Properties predicted by machine learning for real and hypothetical materials (not simulated directly)

Mo31Ge11Te33Se25 glass
functional: ML-r²SCAN with HSE06's shift
remark: a learned potential made the glass; this method failed a lab check
estimated optical band gap Eg from the Tauc plot: 1.43 eV

amorphous Ag23Ge24S45Nb8
functional: ML-r²SCAN with HSE06's shift
remark: a learned potential made the glass; this method failed a lab check
estimated optical band gap Eg from the Tauc plot: 1.24 eV

Ge29As51Se20 glass
functional: ML-r²SCAN with HSE06's shift
remark: a learned potential made the glass; this method failed a lab check
estimated optical band gap Eg from the Tauc plot: 0.76 eV

63.6ZnO·18.5WO3·15.4SiO2·2.6Ga2O3 glass
functional: ML-r²SCAN with HSE06's shift
remark: a learned potential made the glass; this method failed a lab check
estimated optical band gap Eg from the Tauc plot: 3.99 eV

38.9Ta2O5·38.9SiO2·22.2ZrO2 glass
functional: ML-r²SCAN with HSE06's shift
remark: a learned potential made the glass; this method failed a lab check
estimated optical band gap Eg from the Tauc plot: 4.93 eV

amorphous Si87Co13 oxynitride with 35% N
functional: ML-r²SCAN with HSE06's shift
remark: a learned potential made the glass; this method failed a lab check
estimated optical band gap Eg from the Tauc plot: 4.24 eV

amorphous Al53La33Ta14 oxide
functional: ML-r²SCAN with HSE06's shift
remark: a learned potential made the glass; this method failed a lab check
estimated optical band gap Eg from the Tauc plot: 5.45 eV

Li63Zr22S15 glass
functional: ML-r²SCAN with HSE06's shift
remark: a learned potential made the glass; this method failed a lab check
estimated optical band gap Eg from the Tauc plot: 2.81 eV

38.6La2O3·36.8Al2O3·24.6HfO2 glass
functional: ML-r²SCAN with HSE06's shift
remark: a learned potential made the glass; this method failed a lab check
estimated optical band gap Eg from the Tauc plot: 5.66 eV

amorphous Na69Ti19Si12 oxide
functional: ML-r²SCAN with HSE06's shift
remark: a learned potential made the glass; this method failed a lab check
estimated optical band gap Eg from the Tauc plot: 4.63 eV

48.1TiO2·23.5Ta2O5·28.4GeO2 glass
functional: ML-r²SCAN with HSE06's shift
remark: a learned potential made the glass; this method failed a lab check
estimated optical band gap Eg from the Tauc plot: 4.38 eV

La0.74Sn0.26O0.732N0.599 glass
functional: ML-r²SCAN with HSE06's shift
remark: a learned potential made the glass; this method failed a lab check
estimated optical band gap Eg from the Tauc plot: 2.62 eV

Ge95P5 glass
functional: ML-r²SCAN with HSE06's shift
remark: a learned potential made the glass; this method failed a lab check
estimated optical band gap Eg from the Tauc plot: 0.49 eV

49.1Ta2O5·23.3Al2O3·27.6SiO2 glass
functional: ML-r²SCAN with HSE06's shift
remark: a learned potential made the glass; this method failed a lab check
estimated optical band gap Eg from the Tauc plot: 4.90 eV

amorphous Ge20Se67Al13
functional: ML-r²SCAN with HSE06's shift
remark: a learned potential made the glass; this method failed a lab check
estimated optical band gap Eg from the Tauc plot: 1.71 eV

amorphous Bi33Nb26S26Ta15 oxide
functional: ML-r²SCAN with HSE06's shift
remark: a learned potential made the glass; this method failed a lab check
estimated optical band gap Eg from the Tauc plot: 4.07 eV